* rhombohedral Si₄Ni(01-12) surface [R-3m]: ML-r²SCAN WF 4.81 eV
* tetragonal Ba₅Ga₃Cu₄Si₅Pd₆Pt₂ [P4/mmm]: ML-r²SCAN B0 75 GPa
* SrHfO3/CaSn0.5Ge0.5O3 on NaNbO3(001): an ML model of a dielectric-dependent hybrid with spin–orbit coupling (remark: this method failed a lab check) conduction band offset of CaSn₀.₅Ge₀.₅O₃ with respect to SrHfO₃ -1.81 eV
* CoIn2S4 [C2/m], (100) surface: an ML model of the study of adsorption in HSE06 (starting from r2SCAN+rVV10's structures) ΔE_H* (HSE06) 0.07 eV
* tetragonal Ir₂ZrHfLa [I-4m2]: ML-r²SCAN free-carrier plasma frequency 3.53 eV
* tetragonal Al₂MgGeN₄ [I-42m], neutral N vacancy, in the nitrogen-rich limit: ML-r²SCAN defect formation enthalpy ΔHf 4.85 eV
* tetragonal ordered Zr₇.₅Ti₁.₅VPd₅(110) surface [P4mm]: ML-r²SCAN r2SCAN-calculated adsorption energy E_ads for NH₃ -1.26 eV
* orthorhombic ThRb₂O₃ [Cmce]: ML-r²SCAN hole eff. mass 3.3 mₑ
* SrZr0.75Sn0.25O3/SrHf0.5Ti0.5O3 on SrTiO3(001): an ML model of a dielectric-dependent hybrid with spin–orbit coupling (remark: this method failed a lab check) valence band offset of SrZr₀.₇₅Sn₀.₂₅O₃ with respect to SrHf₀.₅Ti₀.₅O₃ -0.31 eV
* AlSb₀.₆₈₇₅As₀.₃₁₂₅–Al₀.₆₈₇₅Ga₀.₃₁₂₅As₀.₅Sb₀.₅ heterointerface on a (001) GaSb substrate: ML-HSE06 with spin–orbit coupling (remark: this method failed a lab check) conduction band offset of Al₀.₆₈₇₅Ga₀.₃₁₂₅As₀.₅Sb₀.₅ with respect to AlAs₀.₃₁₂₅Sb₀.₆₈₇₅ -0.06 eV
* cubic Sc₃InN(110)/orthorhombic Mo₂C(010) interface: ML-r2SCAN+rVV10 (remark: this method failed a lab check) separation work 3.65 J m⁻²
* orthorhombic ZrP₂O₇ [Pca2₁]: ML-r²SCAN electronic contribution to the dielectric constant 2.69
* orthorhombic Rh₂Ca₂H(221) surface [Cmce]: ML-PBEsol surface formation energy 1.11 J m⁻²
* tetragonal BiPd₂Dy₂ [P4/mbm]: ML-r²SCAN electron-phonon resistivity at 300 K 34.1 μΩ-cm
* Se-Ge-Sb glass (16 at.% Ge and 13 at.% Sb, balance Se): an ML model of a learned potential mass density 4.41 g/cc
* orthorhombic Mn₂GeO₄ [Cmmm]: ML-r2SCAN+U and HSE06 electronic contribution to the dielectric constant 3.83
* monoclinic Co₄Ti₃Sc₂C₃N₆ [Pm]: ML-r²SCAN formation energy -0.89 eV/atom
* orthorhombic Y₄Ta₃Sn₃Ge₄Rh₅(132) surface [Imm2]: ML-r²SCAN surface formation energy 1.70 J m⁻²
* triclinic Nb₃LuCs₁₁Sb₃O₁₉ [P1]: ML-r²SCAN static dielectric constant 9.7
* AgMg(110)/ZrO₂(001) (baddeleyite structure) stack: ML-r2SCAN+rVV10 with HSE06 band edges n-type Schottky barrier height 0.84 eV
* monoclinic TaLaO₄ [P2/c]: ML-r²SCAN electronic contribution to the dielectric constant from r2SCAN 4.34
* rhombohedral BiYLi₂Te [R-3m], neutral Te vacancy, in the tellurium-rich limit: ML-r2SCAN+D4 defect formation enthalpy ΔHf 4.27 eV
* (Al,B)Ox-inserted amorphous SiO₂/HfO₂ (inserted cations: 75% Al, 25% B): ML-r²SCAN (remark: a learned potential made the glass; this method failed a lab check; the HfO2 is largely crystalline) threshold voltage shift ΔVth 0.136 V
* tetragonal Sn₂PdRuTa₂(110) surface [I-42d]: ML-r2SCAN+rVV10 ionisation energy 4.50 eV
* tetragonal ordered In₀.₅Ga₀.₅Sb [I-42d], temperature: 300: ML-r2SCAN+rVV10 mean κ_lat at 300 K with no phonon–isotope scattering (r2SCAN phonon BTE) 13.8 W/m-K
* monoclinic Te₆I₁₃F(010) surface [Cc]: ML-RPBE oxygen adsorption energy calculated with the RPBE functional 1.84 eV
* monoclinic AgKTeS₃ [P2₁/c], P incorporated on the S sublattice: an ML model of the study of a defect (r2SCAN+rVV10, against HSE06's band edges, with one trapped carrier's self-interaction removed) (remark: further charges may be stable) energy of formation of the defect with the Fermi energy at the gap centre, in the growth limit that favours it 3.09 eV
* CaFeSb2O7 [P-1]: ML-r2SCAN+U effective mass of electrons 0.39 mₑ
* orthorhombic Zn₂Pt₂Sr₃ [Pbcm], paired Zn-on-Pt and Pt-on-Zn antisites, charge: 0: ML-r²SCAN formation energy of a pair of neighbouring anti-site defects 0.78 eV
* P4/nmm LaOCl(001) on P63mc AlN(10-10): ML-r2SCAN+rVV10 with HSE06 band edges valence band offset of LaOCl with respect to AlN -1.54 eV
* Al₀.₁₈₇₅Ga₀.₈₁₂₅As₀.₃₇₅Sb₀.₆₂₅–AlSb₀.₉₃₇₅As₀.₀₆₂₅ heterointerface on a (110) GaSb substrate: ML-HSE06 with spin–orbit coupling (remark: this method failed a lab check) valence band offset of Al₀.₁₈₇₅Ga₀.₈₁₂₅As₀.₃₇₅Sb₀.₆₂₅ with respect to AlAs₀.₀₆₂₅Sb₀.₉₃₇₅ 0.27 eV
* hexagonal Cd₃Ti₄B₆ [P-6m2]: ML-PBEsol electron-phonon resistivity at 300 K 14.2 μΩ-cm